ML-r2SCAN meta-GGA predicts that tetragonal Sr₂ZnO₂BrCl in I4mm, No. 107 has a conduction-band effective mass of 0.4 m_0.

ML-HSE06 hybrid DFT predicts that a vanadium-on-Sb antisite in monoclinic SbVO₅ in P2₁/c, No. 14 (remark: further charges may be stable) has a (-/0) defect level above the top of the valence band of 2.3 eV.

ML-r2SCAN meta-GGA predicts that the (100) face of orthorhombic lanthanum fluoroselenide in Pnma, No. 62 has an E_surf of 0.7 J m⁻².

ML-r2SCAN meta-GGA gives monoclinic Y₄SiGePt₁₂ in C2/m, No. 12 a ħω_p of 3.0 eV.

ML-r2SCAN+rVV10 with HSE06 band edges predicts that fcc Cu(100)/tetragonal AlInP₂(112) [zincblende (110)] (remark: this method failed a lab check) has an n-SBH of 1.0 eV.

ML-r2SCAN meta-GGA gives monoclinic K₂Li₂PbO₄ in C2/m, No. 12 a high-frequency dielectric constant ε∞ of 3.5.

ML-r2SCAN+rVV10 gives monoclinic La₄AuYS₂ in P2/m, No. 10 an enthalpy of formation of -1.4 eV/atom.

ML-r2SCAN meta-GGA predicts that a single titanium impurity atom in alpha-chromium metal has a dissolution energy from the elemental solute of 0.4 eV.

ML-RPBE gives the (110) face of monoclinic La₆Al₄Zn₉Ge₆Pt₂₂ in C2, No. 5 an E_ads(N) from RPBE of 0.1 eV.

ML-HSE06 + spin-orbit coupling predicts that Zn0.5Cd0.5Se/Zn0.625Cd0.375S0.5Te0.5 on Zn0.875Cd0.125Se(001) (remark: this method failed a lab check) has a conduction-band edge of Zn₀.₆₂₅Cd₀.₃₇₅S₀.₅Te₀.₅ above that of Zn₀.₅Cd₀.₅Se of 0.5 eV.

ML-r2SCAN+rVV10 gives Cu(111)/Ga-terminated 211 MAX-type Ti₂GaC(0001) (remark: this method failed a lab check) an ideal work of separation (W_sep) of 3.1 J m⁻².

ML-HSE06 hybrid DFT predicts that monoclinic Ag₂MoBr₆ in P2₁/m, No. 11 has a predicted VBM–CBM gap of 0.3 eV.

ML-r2SCAN meta-GGA gives Ni2B on AlGaN2(000-1) a specific interfacial energy of 2.3 J m⁻².

ML-r2SCAN meta-GGA gives amorphous Ni70Ti30 oxide (remark: a learned potential made the glass) a predicted gap with tail states of 2.8 eV.

ML-HSE06 hybrid DFT gives the (01-12) surface of BaCo2(PO4)2 in R-3 (from the bulk band edges) an E_vac − E_VBM of 6.8 eV.

ML-DD-RSH-CAM gives P on La's site in LaSi2P6 in Cmc21 (remark: further charges may be stable) a (0/+) defect level above the top of the valence band of 0.4 eV.

ML-r2SCAN+U predicts that the (102̄) face of triclinic RaCuO₂(O₂) in P1̄, No. 2 has an E_surf of 0.4 J m⁻².

ML-r2SCAN meta-GGA predicts that monoclinic Cs₆Rb₉Y₁₀Sc₅Se₁₅S₁₅ in Cm, No. 8 (temperature: 300) has an average LTC at 300 K excluding isotope scattering, from r2SCAN Boltzmann transport calculations of 1.3 W m⁻¹ K⁻¹.

ML-r2SCAN meta-GGA gives orthorhombic BaMgPtZn₂ in Imm2, No. 44 a ħω_p of 4.7 eV.

ML-r2SCAN on a learned potential's paths predicts that interstitial Li diffusion in rhombohedral Li₈TaV₇O₂₄ in R3, No. 146 (ion charge: 1, path: the easiest) has an E_mig of 0.6 eV.

ML-r2SCAN+rVV10 predicts that the (100) face of tetragonal copper indium selenide in I4̄2d, No. 122 has an E_vac − E_VBM of 5.0 eV.

ML-HSE06 hybrid DFT predicts that the (111) face of tetragonal GdBi₂O₄Br in P4/mmm, No. 123 (from the bulk band edges) has an E_vac − E_VBM of 6.3 eV.

ML-r2SCAN+rVV10 gives single-layer WSSe (S side down) supported on Sb(0001) an energy per unit area to separate the interface into unrelaxed slabs of 0.2 J m⁻².

ML-r2SCAN+rVV10 gives a-Bi₀.₅₈Zr₀.₂₂Ti₀.₁₁Al₀.₀₉Ox (remark: a learned potential made the glass) a mass density ρm of 7.2 g cm⁻³.

ML-r2SCAN+U predicts that SrCr2ReO6 in R-3 (remark: without LO-TO splitting) has a highest phonon wavenumber at q = 0 (without LO–TO splitting) of 723 cm⁻¹.

an ML model of the study of a defect (r2SCAN, against HSE06's band edges) predicts that interstitial H in BeZnTe2 in I-42d (remark: further charges may be stable) has an energy of formation of the defect with the Fermi energy at the gap centre, in the growth limit that favours it of 1.7 eV.

ML-DFT (PBEsol) gives the (112̄1) face of hexagonal Ba₇LaPt₄₀ in P6/mmm, No. 191 a workfunction of 4.3 eV.

ML-r2SCAN+U gives tetragonal MnPtO₄ in I4̄m2, No. 119 an enthalpy of formation of -1.1 eV/atom.

ML-r2SCAN with HSE06 band edges predicts that the point defect V_{Y} in monoclinic Y₂OTe₂ in P2₁/c, No. 14 (in the growth regime where the defect forms most readily) (remark: further charges may be stable) has a formation energy for EF in the middle of the band gap of 1.2 eV.

ML-r2SCAN+rVV10 gives amorphous Sb75Si25 oxide (remark: a learned potential made the glass) a tensile modulus of 65 GPa.

ML-r2SCAN+rVV10 gives a neutral W vacancy in ZrMo6WSe16 in P-3 (W-rich) a formation energy E_f of 4.4 eV.

an ML model of a dielectric-dependent hybrid + spin-orbit coupling gives SrTi0.25Ge0.75O3/SrTiO3 on SrTiO3(001) (remark: this method failed a lab check) a conduction-band edge of SrTiO₃ above that of SrTi₀.₂₅Ge₀.₇₅O₃ of -0.5 eV.